Hf3Te2(001) [I4/mmm]/BaHCl(001) [P4/nmm] interface by ML-r2SCAN+rVV10 with HSE06 band edges (remark: this method failed a lab check) → Schottky barrier Φ_n 2.40 eV